To the reader: each result here is what a machine-learned model estimates the named functional would give, not a calculation or measurement. Some random noise has been added.

Estimated r2SCAN+rVV10 work of separation (relaxed, with the impurity staying on whichever surface gives the lower energy) for Ru(0001)/C-ended ζ-Fe2N-type W2C(110) with F at 2/3 monolayer coverage between film and substrate (remark: this method has passed no lab check, and failed one on pairs that react): 0.9 J/m2.
The segregation energy (dopant energy at the best interface site minus that inside the semiconductor) obtained with estimated r2SCAN for an interstitial Cl atom in the interfacial region of amorphous La0.8Si0.2O1.6/Si(001) (remark: an idealized interface; a learned potential made the glass) is -5.4 eV.
For YB6(111) (calcium hexaboride structure) covered first with 1 ML of Ti and then with Bi(0001) (remark: this method has passed no lab check, and failed one on pairs that react), estimated r2SCAN+rVV10 gives the interfacial work of separation as 1.9 J/m².
For reference, the estimated r2SCAN segregation energy (final minus initial energy as the dopant leaves the semiconductor interior for the best interface site) for one Ge atom in place of a host Si atom in the interfacial region of RhSn2/Si(001) (remark: an idealized interface) is about 0.05 eV.
For the neutral-pair binding energy (positive when the pair is more stable than its separate neutral parts) of the Cl-on-Ge substitution paired with the B_i defect at nearest-neighbour distance in Ge, estimated HSE06 yields about 3.3 eV.
In this work, the neutral binding energy (referenced to the two isolated neutral defects, positive if pairing is favoured) for a complex of a vacancy left by a missing O atom and the O_i defect at nearest-neighbour separation in ZrO2 at the estimated HSE06 level is 7.5 eV.
